None of the values below was calculated or measured; each is a machine-learned estimate of what the named method would yield. Some random noise has been added.

This section concerns the Zr_i defect sitting between the WP2 (relaxed from COD 1537273) film and the Si (111) surface (remark: an idealized interface), whose segregation energy (minimum dopant energy over interface sites minus its energy within the semiconductor) in surrogate DFT-r2SCAN is -2.6 eV.
For the best-site segregation energy (interface minus semiconductor interior) of aluminum on the Si sublattice sitting between the Li (bcc) film and the SiGe (110) surface (remark: an idealized interface), surrogate DFT-r2SCAN yields -0.82 eV.
In this work, the energy of segregation (dopant at the optimal interface site minus dopant in the semiconductor) for the Cr_i defect at the Ge (001) face beneath a layer of a-La0.6Al0.4O1.5 (remark: an idealized interface; a learned potential made the glass) at the surrogate DFT-r2SCAN level is about -2.2 eV.
For an interface between CoSi2 and SiGe (110) containing the Al_i defect (remark: an idealized interface), the minimum segregation energy (interface minus semiconductor interior, at the most favourable site) at the surrogate DFT-r2SCAN level of theory is -1.85 eV.
For a substitutional germanium atom at the boundary between Si (110) and a film of LaGe (remark: an idealized interface), the segregation energy (final minus initial energy as the dopant leaves the semiconductor interior for the best interface site) at the surrogate DFT-r2SCAN level of theory is -0.43 eV.
Within the surrogate DFT-r2SCAN approximation, the solute segregation energy (energy with the dopant at its preferred interface site less that with it in the semiconductor) for an interstitial silver atom at the plane of contact between ScSi and Ge (001) (remark: an idealized interface) takes the value -2.2 eV.
In this work, the segregation energy per atom (most stable interface position minus a position inside the semiconductor) for an extra hydrogen atom between lattice sites at the interface that Si (111) forms with Cu (remark: an idealized interface) at the surrogate DFT-r2SCAN level is -0.3 eV.
In the case of fluorine at an interstitial site placed at the Al-on-Si (110) interface (remark: an idealized interface), the segregation energy (dopant energy at the best interface site minus that inside the semiconductor) from surrogate DFT-r2SCAN is -2.1 eV.
When phosphorus on the Ge sublattice at the interface between ZrRh3 and Ge (110) (remark: an idealized interface) is treated with surrogate DFT-r2SCAN, the best-site segregation energy (interface minus semiconductor interior) is about -1.3 eV.
For the energy of segregation (dopant at the optimal interface site minus dopant in the semiconductor) of an interstitial platinum atom at the SiGe (110) face beneath a layer of Gd3Si5 (AlB2 type with ordered vacancies) (remark: an idealized interface), surrogate DFT-r2SCAN yields -3.4 eV.
The value we adopt for the surrogate DFT-r2SCAN best-site segregation energy of the Au/Ge (110) heterointerface hosting the Mg_Ge substitutional defect (remark: an idealized interface) is -2.2 eV.
System: the ZrSi2/SiGe (001) heterointerface hosting the F_i defect (remark: an idealized interface); functional: surrogate DFT-r2SCAN; interface segregation energy (lowest-energy interface site minus semiconductor bulk site): -1.6 eV.
